Predictions of a model fitted to DFT for real and hypothetical materials (not calculations).

With ML-hybrid DFT (HSE06), we obtain for a-Ga0.11Ge0.06Sb0.18Se0.65 (remark: a learned potential made the glass) a predicted gap without tail states of 2.0 eV.
With ML-r²SCAN+D3, we obtain for a-Ge0.37As0.16Se0.47 (remark: a learned potential made the glass) a predicted gap without tail states of 1.4 eV.
With ML-hybrid DFT (HSE06), we obtain for amorphous Ga57Se43 oxynitride with 23% N (remark: a learned potential made the glass) a predicted gap with tail states of 3.6 eV.
Calculations on a-Ga0.03Ge0.08As0.34Te0.07S0.48 with ML-r²SCAN+D3 (remark: a learned potential made the glass) yield a predicted gap without tail states of 1.8 eV.
With ML-r²SCAN+D3, we obtain for amorphous As14Te86 (remark: a learned potential made the glass) a predicted gap without tail states of 0.9 eV.
With ML-hybrid DFT (HSE06), we obtain for a-Ga0.13As0.27Te0.33Se0.27 (remark: a learned potential made the glass) a predicted gap without tail states of 1.6 eV.
With ML-hybrid DFT (HSE06), we obtain for a-SiAlOxNy (Si:Al = 90:10, O:N = 72:28) (remark: a learned potential made the glass) a predicted gap with tail states of 4.9 eV.
With ML-DFT (r2SCAN), we obtain for amorphous Si94Sc6 oxynitride with 16% N (remark: a learned potential made the glass) a predicted gap with tail states of 3.7 eV.
Calculations on a-Y0.42La0.39Si0.19O1.595 with ML-hybrid DFT (HSE06) (remark: a learned potential made the glass) yield a predicted gap with tail states of 5.2 eV.
With ML-hybrid DFT (HSE06), we obtain for amorphous Ge19Si9Te59Se13 (remark: a learned potential made the glass) a predicted gap without tail states of 1.5 eV.
With ML-r²SCAN+D3, we obtain for a-As0.46Sb0.28Se0.26 (remark: a learned potential made the glass) a predicted gap without tail states of 1.2 eV.
With ML-r²SCAN+D3, we obtain for amorphous Ge30Si19Se33Te18 (remark: a learned potential made the glass) a predicted gap without tail states of 1.4 eV.
With ML-hybrid DFT (HSE06), we obtain for a-TaSiLaOxNy (Ta:Si:La = 64:21:15, O:N = 60:40) (remark: a learned potential made the glass) a predicted gap with tail states of 3.4 eV.
With ML-DFT (r2SCAN), we obtain for amorphous Si64Ti36 oxynitride with 34% N (remark: a learned potential made the glass) a predicted gap with tail states of 2.0 eV.
Calculations on a-Y0.59Si0.41O1.705 with ML-hybrid DFT (HSE06) (remark: a learned potential made the glass) yield a predicted gap with tail states of 5.6 eV.
With ML-DFT (r2SCAN), we obtain for a-Si0.35La0.32Al0.17Y0.16O1.675 (remark: a learned potential made the glass) a predicted gap with tail states of 4.5 eV.
With ML-DFT (r2SCAN), we obtain for a-SiAlOxNy (Si:Al = 72:28, O:N = 63:37) (remark: a learned potential made the glass) a predicted gap with tail states of 3.7 eV.
Calculations on amorphous Te37Al6Se57 with ML-r²SCAN+D3 (remark: a learned potential made the glass) yield a predicted gap without tail states of 1.1 eV.
With ML-DFT (r2SCAN), we obtain for amorphous Y45Al36Si10Ta9 oxide (remark: a learned potential made the glass) a predicted gap with tail states of 4.3 eV.
With ML-hybrid DFT (HSE06), we obtain for amorphous As83Al12Sc5 oxynitride with 9% N (remark: a learned potential made the glass) a predicted gap with tail states of 4.0 eV.
Calculations on a-As0.3Sb0.27Te0.15Se0.28 with ML-r²SCAN+D3 (remark: a learned potential made the glass) yield a predicted gap without tail states of 1.2 eV.
Calculations on a-Ge0.1Si0.21Se0.69 with ML-r²SCAN+D3 (remark: a learned potential made the glass) yield a predicted gap without tail states of 2.0 eV.
With ML-hybrid DFT (HSE06), we obtain for melt-quenched amorphous SiLaMgOx (Si:La:Mg = 84:10:6) (remark: a learned potential made the glass) a predicted gap with tail states of 5.8 eV.
With ML-hybrid DFT (HSE06), we obtain for amorphous Si68La24Ti8 oxide (remark: a learned potential made the glass) a predicted gap with tail states of 5.1 eV.